These calculated values have been blurred a little, so none is exact

When substitutional C on the O site in the first coordination shell of one Ta atom in place of a host Hf atom in monoclinic HfO2 is calculated with approximate HSE06, the binding energy of the pair in charge state +2 is 0.44 eV.